Formula & Functional & Remark & Electron barrier height [eV] \\
\hline
film of a-Al0.8Nd0.2O0.91N0.39 on InSb & ML-r2SCAN with hybrid band edges & a learned potential made the glass; this method failed a lab check; 4f levels left out & 2.92 \\
amorphous Ge0.8Lu0.2O1.9 on SiGe3 & ML-r2SCAN with hybrid band edges & a learned potential made the glass; this method failed a lab check & 1.11 \\
film of a-Ho0.6In0.4O1.5 on 4H-SiC & ML-r2SCAN with hybrid band edges & a learned potential made the glass; this method failed a lab check; 4f levels left out & -1.22 \\
film of a-Be0.9Si0.1O1.1 on 4H-SiC & ML-r2SCAN with hybrid band edges & a learned potential made the glass; this method failed a lab check & 2.18 \\
film of a-Al0.6Sn0.4O1.7 on 1L-WS2 & ML-r2SCAN with hybrid band edges & a learned potential made the glass; this method failed a lab check & -0.44 \\
film of a-Si0.8Sr0.2O1.8 on 4H-SiC & ML-r2SCAN with hybrid band edges & a learned potential made the glass; this method failed a lab check & 2.42 \\
film of a-La0.9Lu0.1O1.5 on GaN & ML-r2SCAN with hybrid band edges & a learned potential made the glass; this method failed a lab check & 1.65 \\
film of a-Tm0.7Sr0.3O1.35 on 1L-WS2 & ML-r2SCAN with hybrid band edges & a learned potential made the glass; this method failed a lab check; 4f levels left out & 3.14 \\
film of a-Ga0.5Si0.5O1.27N0.32 on SiGe & ML-r2SCAN with hybrid band edges & a learned potential made the glass; this method failed a lab check & 1.22 \\
film of a-Al0.9Zr0.1Se1.55 on GaN & ML-r2SCAN with hybrid band edges & a learned potential made the glass; this method failed a lab check & 1.55 \\
film of a-P0.8Y0.2O2.3 on 4H-SiC & ML-r2SCAN with hybrid band edges & a learned potential made the glass; this method failed a lab check & 4.23 \\
film of a-DyTaO4 on 1L-MoS2 & ML-r2SCAN with hybrid band edges & a learned potential made the glass; this method failed a lab check; 4f levels left out & 2.27 \\
film of a-La0.5Sn0.5O1.5N0.17 on GaN & ML-r2SCAN with hybrid band edges & a learned potential made the glass; this method failed a lab check & 0.08 \\
film of a-Zr0.7Al0.3O1.85 on InGaP2 & ML-r2SCAN with hybrid band edges & a learned potential made the glass; this method failed a lab check & 1.73 \\
film of a-Si0.8Y0.2O1.9 on Si3Ge & ML-r2SCAN with hybrid band edges & a learned potential made the glass; this method failed a lab check & 2.94 \\
film of a-Nb0.8Ca0.2O1.6N0.4 on GaN & ML-r2SCAN with hybrid band edges & a learned potential made the glass; this method failed a lab check & 0.59 \\
film of a-Ta0.8Si0.2O2.4 on 4H-SiC & ML-r2SCAN with hybrid band edges & a learned potential made the glass; this method failed a lab check & 0.51 \\
film of a-Ga0.8Hf0.2O1.6 on 1L-MoS2 & ML-r2SCAN with hybrid band edges & a learned potential made the glass; this method failed a lab check & 0.69 \\
amorphous Si0.8Ga0.2O1.9 on monolayer WSe2 & ML-r2SCAN with hybrid band edges & a learned potential made the glass; this method failed a lab check & 1.34 \\
film of a-Si0.6Al0.4O1.54P0.17 on GaN & ML-r2SCAN with hybrid band edges & a learned potential made the glass; this method failed a lab check & 3.92 \\
film of a-Sc0.7Pr0.3O1.5 on 1L-MoS2 & ML-r2SCAN with hybrid band edges & a learned potential made the glass; this method failed a lab check; 4f levels left out & 3.34 \\
amorphous Be0.7B0.3O1.15 on GaN & ML-r2SCAN with hybrid band edges & a learned potential made the glass; this method failed a lab check & 3.69 \\
film of a-Lu0.5Ga0.5O0.91N0.39 on Si & ML-r2SCAN with hybrid band edges & a learned potential made the glass; this method failed a lab check & 0.61 \\
film of a-Pr0.9Sc0.1O1.5 on GaN & ML-r2SCAN with hybrid band edges & a learned potential made the glass; this method failed a lab check; 4f levels left out & 1.46 \\
film of a-Nb0.6Ga0.4O2.1 on GaN & ML-r2SCAN with hybrid band edges & a learned potential made the glass; this method failed a lab check & 1.13 \\
film of a-Ta0.9Fe0.1O2.4 on 4H-SiC & ML-r2SCAN with hybrid band edges & a learned potential made the glass; this method failed a lab check & 0.33 \\
film of a-Ta0.9Ti0.1O2.45 on 1L-MoS2 & ML-r2SCAN with hybrid band edges & a learned potential made the glass; this method failed a lab check & 1.03 \\
amorphous Hf0.6Tm0.4O1.8 on Si3Ge & ML-r2SCAN with hybrid band edges & a learned potential made the glass; this method failed a lab check; 4f levels left out & 1.97 \\
film of a-Dy0.6Sr0.4O1.3 on Ge & ML-r2SCAN with hybrid band edges & a learned potential made the glass; this method failed a lab check; 4f levels left out & 2.23 \\
film of a-Sc0.6Al0.4O1.5 on Ga2AsP & ML-r2SCAN with hybrid band edges & a learned potential made the glass; this method failed a lab check & 1.83 \\
film of a-Ca0.6Zr0.4O1.4 on 1L-WSe2 & ML-r2SCAN with hybrid band edges & a learned potential made the glass; this method failed a lab check & 2.67 \\
film of a-Sr0.8Al0.2O1.1 on Si & ML-r2SCAN with hybrid band edges & a learned potential made the glass; this method failed a lab check & 1.22 \\